Machine-learning estimates, not calculations

Within ML-r2SCAN+rVV10, I-42d CuAlS2(110) on P2/c Lu2WO6(001) is found to have a work of separation of 1.6 J/m².
P63/mmc Re(0001) on P63/mmc La(0001) was studied in ML-r2SCAN+rVV10, where its work of separation equals 3.3 J/m².
Within ML-r2SCAN+rVV10, titanium(0001) on top of hafnium disilicide (111) (remark: this method has passed no lab check, and failed one on pairs that react) is found to have a work of separation of 4.3 J/m².
Within ML-r2SCAN+rVV10, Fd-3m MgAl2O4(110) on I-42d ZnSnP2(110) is found to have a work of separation of 1 J/m².
lead(001) on top of dimolybdenum nitride (101) was studied in ML-r2SCAN+rVV10 (remark: this method has passed no lab check, and failed one on pairs that react), where its work of separation equals 1.7 J/m².
Within ML-r2SCAN+rVV10, tin(100) on top of diniobium carbide (01−11) (remark: this method has passed no lab check, and failed one on pairs that react) is found to have a work of separation of 2.3 J/m².
Within ML-r2SCAN+rVV10, trigonal silica(10-10) on a trigonal CaMg₂Bi₂(0001) substrate is found to have a work of separation of 1.8 J/m².
Within ML-r2SCAN+rVV10, rhombohedral Ba₂BiSbO₆(10-11) on an orthorhombic Ge₂ON₂(100) substrate is found to have a work of separation of 1.2 J/m².
Within ML-r2SCAN+rVV10, tetragonal Hf₃Si₂(110) on an indium monoselenide (0001) (P6₃/mmc) substrate (remark: this method failed a lab check: work of separation) is found to have a work of separation of 2.4 J/m².
Within ML-r2SCAN+rVV10, tetragonal CoPt(001) on a hexagonal tungsten disulfide (0001) substrate (remark: this method failed a lab check: work of separation) is found to have a work of separation of 1.6 J/m².
Within ML-r2SCAN+rVV10, orthorhombic FeAl₃Si₂(100) on a tetragonal NaMgAs(001) substrate (remark: this method failed a lab check: work of separation) is found to have a work of separation of 0.7 J/m².
Within ML-r2SCAN+rVV10, tetragonal V₈N(100) on a titanium dioxide (100) (P4₂/mnm) substrate (remark: this method failed a lab check: work of separation) is found to have a work of separation of 2.8 J/m².
Within ML-r2SCAN+rVV10, orthorhombic titanium monosilicide (001) on a fcc palladium(110) substrate is found to have a work of separation of 4.2 J/m².
tetragonal copper aluminum diselenide (103) on an orthorhombic BaPdS₂(010) substrate was studied in ML-r2SCAN+rVV10, where its work of separation equals 0.6 J/m².
silver(001) on top of yttrium phosphate (100) was studied in ML-r2SCAN+rVV10 (remark: this method failed a lab check: a work of adhesion's change between two substrates), where its work of separation equals 0.7 J/m².
tetragonal Nb₃Si₂(111) on an orthorhombic Cu₂SnTe₃(121) substrate was studied in ML-r2SCAN+rVV10, where its work of separation equals 2.7 J/m².
rock-salt gadolinium antimonide (100) on a cubic LaPd₃(111) substrate was studied in ML-r2SCAN+rVV10, where its work of separation equals 2 J/m².
Within ML-r2SCAN+rVV10, cubic strontium zirconate (100) on a cubic rubidium telluride (110) substrate is found to have a work of separation of 0.7 J/m².
orthorhombic Zr₂Se(100) on a hexagonal ruthenium(0001) substrate was studied in ML-r2SCAN+rVV10, where its work of separation equals 2.9 J/m².
Within ML-r2SCAN+rVV10, cubic MgPd(111) on a zinc-blende aluminum antimonide (111)A substrate (remark: this method failed a lab check: work of separation) is found to have a work of separation of 2.5 J/m².
monoclinic Nb₂Se₃(10-1) on a fcc thorium(100) substrate was studied in ML-r2SCAN+rVV10, where its work of separation equals 1.8 J/m².
tetragonal Ta₄N₅(100) on a cubic barium stannate (100) substrate was studied in ML-r2SCAN+rVV10 (remark: this method failed a lab check: work of separation), where its work of separation equals 2.8 J/m².
P63mc GaN(11-20) on Fm-3m K2Te(110) was studied in ML-r2SCAN+rVV10, where its work of separation equals 0.5 J/m².
Within ML-r2SCAN+rVV10, tantalum nitride (11-20) (P-62m) on a fcc palladium(111) substrate is found to have a work of separation of 2.4 J/m².
Within ML-r2SCAN+rVV10, orthorhombic lanthanum indate (100) on a perovskite lanthanum lutetium oxide (100) substrate is found to have a work of separation of 2.8 J/m².
Within ML-r2SCAN+rVV10, tetragonal ditantalum silicide (211) on a hexagonal BaAgP(10-10) substrate (remark: this method failed a lab check: work of separation) is found to have a work of separation of 1.8 J/m².
Within ML-r2SCAN+rVV10, P63/mmc V2AlC(10-10) on Pm-3m HoHg(100) is found to have a work of separation of 2.5 J/m².
rhombohedral Pt₂Te₃(0001) on an AlB2-type yttrium disilicide (11-20) substrate was studied in ML-r2SCAN+rVV10, where its work of separation equals 0.7 J/m².
Within ML-r2SCAN+rVV10, trigonal Co₂AlSi₂(0001) on an orthorhombic strontium zinc oxide (001) substrate (remark: this method failed a lab check: work of separation) is found to have a work of separation of 1.8 J/m².
Within ML-r2SCAN+rVV10, tetragonal Na₂HgO₂(001) on a hexagonal silver cobalt oxide (0001) substrate is found to have a work of separation of 1 J/m².
Within ML-r2SCAN+rVV10, α-SnWO₄(010) on a perovskite yttrium scandate (110) substrate is found to have a work of separation of 1.2 J/m².
Within ML-r2SCAN+rVV10, Fm-3m Ir2P(110) on Pm-3m SrTl(111) is found to have a work of separation of 2.4 J/m².